Estimates for ideal, clean interfaces

Im-3m W(111) on P6/mmm LaGa2(0001)
functional: ML-r²SCAN+rVV10
work of separation: 4.34 J/m²

tetragonal TiAlN2(110) [rock salt (100)]/hexagonal LiPd(10-10)
functional: ML-r²SCAN+rVV10
work of separation: 2.1 J/m²

orthorhombic Mo2C(010)/cubic LaNi2(110)
functional: ML-r²SCAN+rVV10
work of separation: 3.68 J/m²

tetragonal RuIn3(101)/rhombohedral BaTiO3(11-20)
functional: ML-r²SCAN+rVV10
work of separation: 0.91 J/m²

orthorhombic Nb2C(100)/trigonal TiSe2(0001)
functional: ML-r²SCAN+rVV10
work of separation: 2.19 J/m²

L12 NbRh3(111)/cubic LuRh2(111)
functional: ML-r²SCAN+rVV10
work of separation: 4.53 J/m²

tetragonal Ti2N(111)/tetragonal ZrS(001)
functional: ML-r²SCAN+rVV10
work of separation: 2.33 J/m²

P63/mmc Ru2B3(10-10) on Im-3m Na(110)
functional: ML-r²SCAN+rVV10
work of separation: 1.7 J/m²

Fm-3m LaSe(100) on P63/mmc V2GaC(0001)
functional: ML-r²SCAN+rVV10
work of separation: 2.16 J/m²

tetragonal Ba2TiSi2O8(100)/hexagonal BN(0001)
functional: ML-r²SCAN+rVV10
work of separation: 0.38 J/m²

Pnma GdScO3(110) on Pmc21 AlInN2(010) [wurtzite (10-10)]
functional: ML-r²SCAN+rVV10
work of separation: 1.49 J/m²

B2 PrHg(110)/tetragonal Bi2O2Se(101)
functional: ML-r²SCAN+rVV10
remark: this method failed a lab check: work of separation
work of separation: 1.8 J/m²

cubic CuI(110)/orthorhombic CsO(011)
functional: ML-r²SCAN+rVV10
work of separation: 0.26 J/m²

cubic LaRu2(100)/cubic AlAs(100)
functional: ML-r²SCAN+rVV10
remark: this method failed a lab check: work of separation
work of separation: 3.13 J/m²

cubic Fe3O4(111)/cubic LaPd3(111)
functional: ML-r²SCAN+rVV10
work of separation: 2.95 J/m²

monoclinic Pt3Si(10-1)/tetragonal Mo5Si3(110)
functional: ML-r²SCAN+rVV10
work of separation: 4.15 J/m²